1. Al₄NaO₂₇Re₄W₃ in P2₁, (0 0 1) facet: ML-r2SCAN meta-GGA surface energy 1.1 J/m2